Estimates for ideal, clean interfaces

Nb$_2$C(201) (Pnma)/VB$_2$(10$\bar{1}$2) (P6/mmm) was studied in surrogate r2SCAN+rVV10, where its ideal work of separation equals 4.34 J/m^2.